Surrogate-model predictions

[surrogate HSE06] bixbyite In2O3, interstitial Fe next to interstitial N (remark: shallow levels aren't counted): +1/0 level relative to the VBM = 2.49 eV
[estimated HSE06] cubic Y2O3 in Ia-3, Nb at a site normally held by Y as a nearest neighbour of one Ga atom in place of a host O atom (remark: shallow levels aren't counted): position of the +7/+5 level above the VBM = 1.33 eV
[ML-predicted HSE06] wurtzite AlN, Sn_Al substitution paired with a C atom at an interstitial site (remark: shallow levels aren't counted): +2/+1 level relative to the VBM = 1.66 eV
[surrogate HSE06] orthorhombic Si2N2O, nearest-neighbour configuration of Al substituting for Si and Sr at a site normally held by Si (remark: shallow levels aren't counted): location of ε(0/-1) above the valence band edge = 1.39 eV
[surrogate HSE06] β-Ga2O3 in C2/m, Zr at a site normally held by Ga directly beside substitutional C on the Ga site (remark: shallow levels aren't counted): +2/0 ionization level above the VBM = 3.97 eV
[surrogate HSE06] fluorite CeO2, In replacing a Ce atom paired with a Li_i interstitial (remark: shallow levels aren't counted): transition level above valence band (+1/0) = 0.63 eV
[ML-estimated HSE06] diamond cubic Si in Fd-3m, Nb at a site normally held by Si with one Cr atom in an interstitial position as its nearest neighbour (remark: shallow levels aren't counted): +2/+1 level, VBM-referenced = 0.25 eV
[ML-predicted HSE06] rhombohedral LaAlO3 in R-3c, Zn_La-Cu_i pair (remark: shallow levels aren't counted): +3/+2 charge-state transition energy above the VBM = 0.21 eV
[ML-HSE06] zinc-blende GaAs in F-43m, C_As-Ga_As complex (remark: shallow levels aren't counted): transition level above valence band (0/-1) = 0.44 eV
[surrogate HSE06] monoclinic HfO2, substitutional In on the Hf site directly beside an interstitial Cr atom (remark: shallow levels aren't counted): energy of the +3/+2 transition above the valence band top = 1.36 eV
[ML-HSE06] α-quartz SiO2, chromium interstitial beside a silicon vacancy (remark: shallow levels aren't counted): -1/-2 level relative to the VBM = 5.01 eV
[ML-HSE06] 2H-MoS2 in P63/mmc, substitutional B on the Mo site with one Cl atom in an interstitial position as its nearest neighbour (remark: shallow levels aren't counted): (-1/-2) level measured from the valence band maximum = 0.9 eV